Predictions of a model fitted to DFT for materials that may not exist (not first-principles results)

* tetragonal La$_{3}$Ni$_{2}$Y$_{2}$N$_{3}$ (I4/mmm, No. 139), interchange of one Y atom and one Ni atom, charge: 0: ML-DFT-r2SCAN energy to exchange two nearby atoms 3.3 eV
* hexagonal Zr$_{6}$AlZn (P6$_{3}$/mmc, No. 194), interchange of one Al atom and one Zr atom, charge: 0: ML-DFT-r2SCAN energy to exchange two nearby atoms 0.7 eV
* triclinic ordered Hf$_{0.875}$Ti$_{0.125}$O$_{2}$ (P1, No. 1), interchange of one Hf atom and one Ti atom, charge: 0: ML-DFT-r2SCAN energy to exchange two nearby atoms -0.2 eV
* monoclinic MgTi$_{2}$Se$_{4}$ (C2/m, No. 12), interchange of one Ti atom and one Mg atom, charge: 0: ML-r²SCAN+rVV10 energy to exchange two nearby atoms 0.6 eV
* hexagonal BaCrGe$_{3}$ (P6$_{3}$/mmc, No. 194), interchange of one Cr atom and one Ge atom, charge: 0: ML-DFT-r2SCAN energy to exchange two nearby atoms 2.3 eV
* tetragonal NiGa$_{5}$ (I4/mcm, No. 140), interchange of one Ga atom and one Ni atom, charge: 0: ML-DFT-r2SCAN energy to exchange two nearby atoms 1.5 eV
* Pb4Ga4GeS12 (P-421c), Ga and Ge on each other's sites, charge: 0: ML-DFT-r2SCAN energy to exchange two nearby atoms 0.5 eV
* PbTeSe3 (Pnma), Pb and Te on each other's sites, charge: 0: ML-r²SCAN+rVV10 energy to exchange two nearby atoms 0.7 eV
* Na4US5 (I4/m), Na–U antisite pair, charge: 0: ML-r²SCAN+rVV10 energy to exchange two nearby atoms 2.3 eV
* hexagonal YAuSn (P-62m, No. 189), interchange of one Au atom and one Sn atom, charge: 0: ML-DFT-r2SCAN energy to exchange two nearby atoms 1.2 eV
* cubic SrPt$_{4}$Bi$_{12}$ (Im-3, No. 204), interchange of one Bi atom and one Pt atom, charge: 0: ML-DFT-r2SCAN energy to exchange two nearby atoms 2.2 eV
* CdSiSbTe4Au (P212121), Au and Sb on each other's sites, charge: 0: ML-DFT-r2SCAN energy to exchange two nearby atoms 0.7 eV
* HgZn7S8 (F-43m), Zn and Hg on each other's sites, charge: 0: ML-r²SCAN+rVV10 energy to exchange two nearby atoms -0.2 eV
* tetragonal Cs$_{9}$Tl$_{6}$Re$_{2}$Br$_{10}$O$_{7}$ (I-4, No. 82), interchange of one Re atom and one Tl atom, charge: 0: ML-DFT-r2SCAN energy to exchange two nearby atoms 4.3 eV
* monoclinic Mg$_{2}$In$_{6}$Sn (C2/m, No. 12), interchange of one In atom and one Sn atom, charge: 0: ML-DFT-r2SCAN energy to exchange two nearby atoms 0.0 eV
* RhPd9Cu2 (P4/mmm), Cu and Rh on each other's sites, charge: 0: ML-DFT-r2SCAN energy to exchange two nearby atoms -0.2 eV
* tetragonal AgZn$_{2}$LaSe$_{4}$ (I-42m, No. 121), interchange of one Ag atom and one Zn atom, charge: 0: ML-DFT-r2SCAN energy to exchange two nearby atoms 0.1 eV
* orthorhombic Y$_{3}$AlO$_{6}$ (Cmc2$_{1}$, No. 36), interchange of one Al atom and one Y atom, charge: 0: ML-DFT-r2SCAN energy to exchange two nearby atoms 2.9 eV
* Nb2Ir4Zn3 (C2/m), Ir and Zn on each other's sites, charge: 0: ML-DFT-r2SCAN energy to exchange two nearby atoms 0.4 eV
* triclinic AlSnTaO$_{6}$ (P1, No. 1), interchange of one Al atom and one Ta atom, charge: 0: ML-DFT-r2SCAN energy to exchange two nearby atoms 0.8 eV
* orthorhombic Ca$_{2}$Zn$_{2}$Sn (Immm, No. 71), interchange of one Ca atom and one Sn atom, charge: 0: ML-DFT-r2SCAN energy to exchange two nearby atoms 2.1 eV
* Y2Ta3Ti3CO6 (P4/mmm), Ta and Ti on each other's sites, charge: 0: ML-DFT-r2SCAN energy to exchange two nearby atoms 0.4 eV
* MgSi2B12 (Immm), B and Si on each other's sites, charge: 0: ML-DFT-r2SCAN energy to exchange two nearby atoms 2.0 eV
* monoclinic Pt$_{4}$O$_{5}$ (P2$_{1}$/m, No. 11), interchange of one Pt atom and one O atom, charge: 0: ML-DFT-r2SCAN energy to exchange two nearby atoms 4.0 eV